Estimated by a model fitted to DFT

ML-estimated r2SCAN+rVV10 gives K<sub>3</sub>As(10-10) on CaSnF<sub>6</sub>(01-12) a work per unit area to separate the interface into two free surfaces of 0.88 J m-2.